Machine-learning estimates, not calculations

When hexagonal La(0001) on a cubic Nb3Ge(111) substrate is calculated with ML-r2SCAN+rVV10, the interfacial work of separation is 2.8 J m-2. We ran ML-r2SCAN+rVV10 on Pnnm FeSe2(101) on I-42d CdSnAs2(100) and found that its interfacial work of separation is 0.8 J m-2.